Pd(111) (Fm-3m) on top of GdTaO₄(010) (P2/c), lattice match 2; ML-r2SCAN+rVV10 (remark: this method failed a lab check); ideal work of separation: 0.95 J/m2
WTe₂(001) (Pmn2₁) on top of PbS(110) (Fm-3m), lattice match 2; ML-r2SCAN+rVV10 (remark: this method failed a lab check); ideal work of separation: 0.32 J/m2
Y₂O₃(110) (Ia-3) on top of ZnSe(110) (F-43m); ML-r2SCAN+rVV10 (remark: this method failed a lab check); ideal work of separation: 1.09 J/m2
Pt(100) (Fm-3m) on top of Cd(10-10) (P6₃/mmc); ML-r2SCAN+rVV10 (remark: this method failed a lab check); ideal work of separation: 3.42 J/m2
TiRu(111) (Pm-3m) on top of Pd₁₆S₇(110) (I-43m); ML-r2SCAN+rVV10 (remark: this method failed a lab check); ideal work of separation: 4.39 J/m2
Zr₉S₂(001) (I4₁/amd) on top of Ti₃Al(0001) (P6₃/mmc); ML-r2SCAN+rVV10 (remark: this method failed a lab check); ideal work of separation: 3.60 J/m2
Fm-3m Ir(111) on F-43m InAs(110); ML-r2SCAN+rVV10 (remark: this method failed a lab check); ideal work of separation: 2.33 J/m2
CuInO₂(01-12) (R-3m) on top of Bi₂GeTe₄(0001) (R-3m); ML-r2SCAN+rVV10 (remark: this method failed a lab check); ideal work of separation: 0.48 J/m2
WN(10-10) (P-6m2) on top of CdAs₂(100) (I4₁22); ML-r2SCAN+rVV10 (remark: this method failed a lab check); ideal work of separation: 0.63 J/m2
P63/m Ba4Ta2O9(0001) on Fd-3m MgAl2O4(110); ML-r2SCAN+rVV10 (remark: this method failed a lab check); ideal work of separation: 1.05 J/m2
CuInS₂(110) (I-42d) on top of BeO(11-20) (P6₃mc); ML-r2SCAN+rVV10 (remark: this method failed a lab check); ideal work of separation: 0.40 J/m2
P21/c LaTaO4(100) on I4/mmm Bi2O2Se(112); ML-r2SCAN+rVV10 (remark: this method failed a lab check); ideal work of separation: 0.90 J/m2